Calculated results with some random noise added

Calculations on interstitial Fe (Fe_i) diffusion in HfO2 (space group Pca21, #29) (polar orthorhombic, +3 charge state, unpaired electrons: 1) with approximate HSE06 (remark: If the spin changes on the way, to 5 unpaired electrons, the barrier in r2SCAN could be as low as 2.20 eV; If the spin changes on the way, to 5 unpaired electrons, the barrier in HSE06 could be as low as 2.04 eV; If the spin changes on the way, to 3 unpaired electrons, the barrier in r2SCAN in the smaller cell could be as low as 2.30 eV) yield a migration barrier (along [0 0 1]) of 3.03 eV. Calculations on Au on Si's site next to Sb on Si's site in diamond cubic Si (space group Fd-3m) with approximate HSE06 yield a transition level above valence band (0/-1) of 0.5 eV.